K2Ho4Cu6Se5S5 (space group No. 63); ML-r2SCAN meta-GGA; highest polar longitudinal frequency 334 cm-1
Ca5Bi (space group No. 65); ML-r2SCAN meta-GGA; states at Fermi level with spin-orbit coupling 0.626 per eV per atom
Rb2B2P2O9 (space group No. 2); ML-r2SCAN meta-GGA; density 3.31 g/cm³
Mo2C(010) [Pbcn] on top of BaSnO3(110) [Pm-3m]; ML-r2SCAN+rVV10; interface dipole -0.05 eV
Ta6NbMo5 (space group No. 71); ML-r2SCAN meta-GGA; interband ε2 (2 eV) 15.7
Li2TaGa (space group No. 216); ML-r2SCAN meta-GGA; resistivity times mean free path 22.4 ×10⁻¹⁶ Ω m²
MgS0.5625Se0.4375/GaSb on InAs(110); ML-HSE06 + SOC; predicted second layer's gap 0.619 eV
KLa9Ir4Ga24 (space group No. 87); ML-r2SCAN meta-GGA; predicted band gap with spin-orbit coupling 0.00 eV
Cu2MgTiO5 (space group C2/m); ML-r2SCAN+U; zero point energy 66.4 meV/atom
Mg3ZrO2(BO3)2 (space group No. 26); ML-r2SCAN meta-GGA; elastic constant (C44) 60.9 GPa
La2RuFe (space group No. 71); ML-r2SCAN meta-GGA; interband ε2 (5 eV) 6.71
Ba2EuVO6 (space group No. 148); ML-HSE06 hybrid DFT; refractive index 2.16
Nb2IrAu (space group No. 123); ML-r2SCAN meta-GGA; width of hyperbolic range 0.000 eV
Rh(001)/Mn5Si3-structured Ti5Si3(10−10) stack; ML-r2SCAN+rVV10 (remark: this method failed a lab check); work of adhesion (at most twice the metal's surface energy) 5.8 J/m²
VW3Cr2 (space group No. 123); ML-r2SCAN meta-GGA; elastic constant (C44) 101.8 GPa
ScHf5Ru4 (space group No. 123); ML-r2SCAN meta-GGA; states at Fermi level with spin-orbit coupling 0.330 per eV per atom